amorphous SiO$_2$/HfO$_2$ with a mixed-oxide dipole layer (75% V, 25% Zr) was studied in ML-r2SCAN meta-GGA (remark: a learned potential made the glass; this method failed a lab check; the HfO2 is largely crystalline), where its threshold voltage shift equals -0.192 V. Within ML-r2SCAN meta-GGA, amorphous SiO$_2$/HfO$_2$ with a mixed-oxide dipole layer (50% Ta, 50% Y) (remark: a learned potential made the glass; this method failed a lab check; the HfO2 is largely crystalline) is found to have a threshold voltage shift of -0.194 V. amorphous SiO$_2$/HfO$_2$ with a mixed-oxide dipole layer (50% Nd, 50% W) was studied in ML-r2SCAN meta-GGA (remark: a learned potential made the glass; this method failed a lab check; the HfO2 is largely crystalline), where its threshold voltage shift equals -0.352 V. Within ML-r2SCAN meta-GGA, amorphous SiO$_2$/HfO$_2$ with a mixed-oxide dipole layer (75% Na, 25% Sr) (remark: a learned potential made the glass; this method failed a lab check; the HfO2 is largely crystalline) is found to have a threshold voltage shift of -1.528 V. Within ML-r2SCAN meta-GGA, amorphous SiO$_2$/HfO$_2$ with a mixed-oxide dipole layer (75% Ho, 25% Ca) (remark: a learned potential made the glass; this method failed a lab check; the HfO2 is largely crystalline) is found to have a threshold voltage shift of -0.503 V. Within ML-r2SCAN meta-GGA, amorphous SiO2/HfO2 with an oxide layer of 75% Ca and 25% Ce (remark: a learned potential made the glass; this method failed a lab check; the HfO2 is largely crystalline) is found to have a threshold voltage shift of -0.752 V. Within ML-r2SCAN meta-GGA, amorphous SiO$_2$/HfO$_2$ with a mixed-oxide dipole layer (75% Yb, 25% Eu) (remark: a learned potential made the glass; this method failed a lab check; the HfO2 is largely crystalline) is found to have a threshold voltage shift of -0.302 V. Within ML-r2SCAN meta-GGA, amorphous SiO$_2$/HfO$_2$ with a mixed-oxide dipole layer (75% Eu, 25% Dy) (remark: a learned potential made the glass; this method failed a lab check; the HfO2 is largely crystalline) is found to have a threshold voltage shift of -0.407 V. Within ML-r2SCAN meta-GGA, amorphous SiO$_2$/HfO$_2$ with a mixed-oxide dipole layer (50% Sn, 50% La) (remark: a learned potential made the glass; this method failed a lab check; the HfO2 is largely crystalline) is found to have a threshold voltage shift of -0.365 V. amorphous SiO2/HfO2 with an oxide layer of 50% Ge and 50% Tl was studied in ML-r2SCAN meta-GGA (remark: a learned potential made the glass; this method failed a lab check; the HfO2 is largely crystalline), where its threshold voltage shift equals -0.807 V. amorphous SiO$_2$/HfO$_2$ with a mixed-oxide dipole layer (75% La, 25% Nd) was studied in ML-r2SCAN meta-GGA (remark: a learned potential made the glass; this method failed a lab check; the HfO2 is largely crystalline), where its threshold voltage shift equals -0.631 V. Within ML-r2SCAN meta-GGA, amorphous SiO$_2$/HfO$_2$ with a mixed-oxide dipole layer (50% Ba, 50% Ho) (remark: a learned potential made the glass; this method failed a lab check; the HfO2 is largely crystalline) is found to have a threshold voltage shift of -0.921 V. Within ML-r2SCAN meta-GGA, amorphous SiO2/HfO2 with an oxide layer of 75% W and 25% Pr (remark: a learned potential made the glass; this method failed a lab check; the HfO2 is largely crystalline) is found to have a threshold voltage shift of -0.310 V. amorphous SiO$_2$/HfO$_2$ with a mixed-oxide dipole layer (50% B, 50% Mo) was studied in ML-r2SCAN meta-GGA (remark: a learned potential made the glass; this method failed a lab check; the HfO2 is largely crystalline), where its threshold voltage shift equals -0.224 V. amorphous SiO2/HfO2 with an oxide layer of 75% Ho and 25% Be was studied in ML-r2SCAN meta-GGA (remark: a learned potential made the glass; this method failed a lab check; the HfO2 is largely crystalline), where its threshold voltage shift equals -0.279 V. amorphous SiO$_2$/HfO$_2$ with a mixed-oxide dipole layer (75% Ba, 25% In) was studied in ML-r2SCAN meta-GGA (remark: a learned potential made the glass; this method failed a lab check; the HfO2 is largely crystalline), where its threshold voltage shift equals -1.149 V. Within ML-r2SCAN meta-GGA, (La,Zr)O$_x$-inserted amorphous SiO$_2$/HfO$_2$ at a cation dose of 3.6×10¹⁴ cm⁻² (50% La, 50% Zr) (remark: a learned potential made the glass; this method failed a lab check; the HfO2 is largely crystalline) is found to have a threshold voltage shift of -0.400 V. amorphous SiO$_2$/HfO$_2$ with a mixed-oxide dipole layer (75% La, 25% Na) was studied in ML-r2SCAN meta-GGA (remark: a learned potential made the glass; this method failed a lab check; the HfO2 is largely crystalline), where its threshold voltage shift equals -0.968 V. Within ML-r2SCAN meta-GGA, amorphous SiO$_2$/HfO$_2$ with a mixed-oxide dipole layer (75% Sr, 25% Hg) (remark: a learned potential made the glass; this method failed a lab check; the HfO2 is largely crystalline) is found to have a threshold voltage shift of -1.199 V. Within ML-r2SCAN meta-GGA, amorphous SiO2/HfO2 with an oxide layer of 75% P and 25% Eu (remark: a learned potential made the glass; this method failed a lab check; the HfO2 is largely crystalline) is found to have a threshold voltage shift of -0.468 V. amorphous SiO$_2$/HfO$_2$ with a mixed-oxide dipole layer (75% Ac, 25% Dy) was studied in ML-r2SCAN meta-GGA (remark: a learned potential made the glass; this method failed a lab check; the HfO2 is largely crystalline), where its threshold voltage shift equals -0.549 V. Within ML-r2SCAN meta-GGA, amorphous SiO$_2$/HfO$_2$ with a mixed-oxide dipole layer (75% V, 25% Ge) (remark: a learned potential made the glass; this method failed a lab check; the HfO2 is largely crystalline) is found to have a threshold voltage shift of -0.189 V. Within ML-r2SCAN meta-GGA, amorphous SiO$_2$/HfO$_2$ with a mixed-oxide dipole layer (50% In, 50% Na) (remark: a learned potential made the glass; this method failed a lab check; the HfO2 is largely crystalline) is found to have a threshold voltage shift of -0.976 V. Within ML-r2SCAN meta-GGA, amorphous SiO2/HfO2 with an oxide layer of 50% Ca and 50% Te (remark: a learned potential made the glass; this method failed a lab check; the HfO2 is largely crystalline) is found to have a threshold voltage shift of -0.746 V. (Nb,Yb)O$_x$-inserted amorphous SiO$_2$/HfO$_2$ at a cation dose of 3.6×10¹⁴ cm⁻² (50% Nb, 50% Yb) was studied in ML-r2SCAN meta-GGA (remark: a learned potential made the glass; this method failed a lab check; the HfO2 is largely crystalline), where its threshold voltage shift equals -0.084 V. amorphous SiO$_2$/HfO$_2$ with a mixed-oxide dipole layer (50% La, 50% Tc) was studied in ML-r2SCAN meta-GGA (remark: a learned potential made the glass; this method failed a lab check; the HfO2 is largely crystalline), where its threshold voltage shift equals -0.470 V. amorphous SiO$_2$/HfO$_2$ with a mixed-oxide dipole layer (75% Sn, 25% P) was studied in ML-r2SCAN meta-GGA (remark: a learned potential made the glass; this method failed a lab check; the HfO2 is largely crystalline), where its threshold voltage shift equals -0.159 V. amorphous SiO$_2$/HfO$_2$ with a mixed-oxide dipole layer (75% Ba, 25% Al) was studied in ML-r2SCAN meta-GGA (remark: a learned potential made the glass; this method failed a lab check; the HfO2 is largely crystalline), where its threshold voltage shift equals -1.076 V. Within ML-r2SCAN meta-GGA, amorphous SiO$_2$/HfO$_2$ with a mixed-oxide dipole layer (50% Al, 50% Po) (remark: a learned potential made the glass; this method failed a lab check; the HfO2 is largely crystalline) is found to have a threshold voltage shift of -0.600 V. amorphous SiO$_2$/HfO$_2$ with a mixed-oxide dipole layer (50% Sr, 50% Ga) was studied in ML-r2SCAN meta-GGA (remark: a learned potential made the glass; this method failed a lab check; the HfO2 is largely crystalline), where its threshold voltage shift equals -0.616 V. amorphous SiO$_2$/HfO$_2$ with a mixed-oxide dipole layer (75% Ba, 25% Ta) was studied in ML-r2SCAN meta-GGA (remark: a learned potential made the glass; this method failed a lab check; the HfO2 is largely crystalline), where its threshold voltage shift equals -1.123 V. amorphous SiO2/HfO2 with an oxide layer of 75% Ta and 25% U was studied in ML-r2SCAN meta-GGA (remark: a learned potential made the glass; this method failed a lab check; the HfO2 is largely crystalline), where its threshold voltage shift equals -0.274 V.